ML-r2SCAN+rVV10 gives monolayer HfS2 on NiSi2(110) an unrelaxed work of adhesion of 0.36 J m-2.
ML-r2SCAN+rVV10 predicts that the Ag(100)–1L-MoTe₂ interface has an unrelaxed work of adhesion of 0.79 J m-2.